Values estimated by a neural network (not simulated directly)

YMn6Sn4Ge2 (space group P6/mmm) by ML-r2SCAN -> plasma frequency 3.45 eV
Pt3Te4/c-BN(110) by ML-r²SCAN with HSE06 band edges (remark: this method failed a lab check) -> electron barrier 2.67 eV
Ag(100) (Fm-3m) deposited on MoTe2(0001) (P63/mmc) by ML-r²SCAN+rVV10 with HSE06 band edges (remark: this method failed a lab check) -> electron barrier 0.30 eV
CsKLiSi2BO7 (space group P-1) by ML-r2SCAN -> electronic permittivity by r2SCAN 2.52
glassy Co68W23Ni9 by ML-r2SCAN (remark: a learned potential made the glass) -> formation energy 0.22 eV/atom
SrCaCu2P2 (space group Imm2) by ML-r2SCAN -> predicted band gap 0.00 eV
Y6Re4Au (space group I4/mmm), (001) surface by ML-r2SCAN -> work function 3.39 eV
Ni3PtIr4 (space group P21/m) by ML-r2SCAN -> mean linear thermal expansion at 300 K 8.4 ppm/K
ReB2 on Ge(110) by ML-r2SCAN -> interface energy 2.55 J/m²
junction between Si0.46875Ge0.5Sn0.03125 and Si1−xGex (x = 0.0625), coherently strained to (001)-oriented Si by ML-HSE06+SOC (remark: this method failed a lab check) -> hole barrier from the first layer into the second 0.57 eV
C58H42 glass (1.716 g/cm3) by ML-r²SCAN+rVV10 (remark: a learned potential made the glass) -> Young's modulus 95 GPa
CuAu(101)/rock salt-type VN(001) interface by ML-r²SCAN+rVV10 (remark: this method failed a lab check) -> work of separation 1.63 J/m²
ScF3 (space group P-3m1) by ML-HSE06 -> electronic permittivity 2.16
ZrAlGaGe (space group P21/m) by ML-r2SCAN -> resistivity at 300 K 20.2 μΩ cm
Sr3BiN(110) (Pm-3m) on a CuBS2(110) (I-42d) substrate by ML-r²SCAN+rVV10 (remark: this method failed a lab check) -> work of separation 0.58 J/m²
Na2LiVCl6 (space group R3) by ML-r²SCAN+U -> hole mass 10.4 m_e
amorphous Hf58Si18Ir14Al10 oxide by ML-r2SCAN (remark: a learned potential made the glass) -> static dielectric constant 13.8
ZnSe(110) (F-43m)/Bi4Si3O12(110) (I-43d) junction by ML-r²SCAN+rVV10 with HSE06 band edges -> valence offset (film less substrate) 1.71 eV
amorphous Ga12Si6Te58S24 by ML-r²SCAN+D3 (remark: a learned potential made the glass) -> predicted gap without tail states 1.07 eV
Nd5Cd2BiTe8 (space group P4/nmm) by ML-r²SCAN+rVV10 (remark: 4f levels left out) -> predicted band gap 0.00 eV
AcH2At (space group P-3m1) by ML-r²SCAN+rVV10 -> hole mass 0.85 m_e
junction between β-AlGaO3 and β-Ga2O3, coherently strained to (010)-oriented β-Al2O3 by an ML model of a dielectric-dependent hybrid+SOC (remark: this method failed a lab check) -> hole barrier from the first layer into the second -0.01 eV
ordered Ge0.5Si0.5O2 (space group I-4), substitutional Bi impurity at the Si site, in the growth that favours it most by ML-r²SCAN with HSE06 band edges (remark: further charges may be stable) -> formation energy with Fermi level in mid gap 2.59 eV
NaAg2SbSeS3 (space group Pmn21) by ML-r2SCAN -> static dielectric constant 9.1